Surrogate-model predictions

Crystal & Theory & Remark & Work of separation [J/m²] \\
\hline
YPt$_2$ (100) (Fd$\bar{3}$m)/Mg (0001) (P6$_3$/mmc) & estimated r²SCAN+rVV10 & - & 2.47 \\
I4/mmm Ca4Sb2O(001) on P3221 SiO2(10-11) & estimated r²SCAN+rVV10 & - & 1.67 \\
LaMg$_3$ (111) (Fm$\bar{3}$m)/PrCd (100) (Pm$\bar{3}$m) & estimated r²SCAN+rVV10 & - & 1.72 \\
P42/mnm MgSb2O6(001) on R-3m BaGeF6(01-12) & estimated r²SCAN+rVV10 & - & 1.06 \\
Nb$_5$Te$_4$ (100) (I4/m)/FeGa$_3$ (101) (P4$_2$/mnm) & estimated r²SCAN+rVV10 & this method failed a lab check: work of separation & 1.29 \\
Co (0001) (P6$_3$/mmc)/GaN (111)A (F$\bar{4}$3m) & estimated r²SCAN+rVV10 & this method failed a lab check: work of separation & 3.83 \\
W (110) (Im$\bar{3}$m)/LuTaO$_4$ (010) (P2/c) & estimated r²SCAN+rVV10 & this method failed a lab check: work of separation & 1.15 \\
Fddd TiGe2(001) on Cmcm YGe(010) & estimated r²SCAN+rVV10 & - & 2.33 \\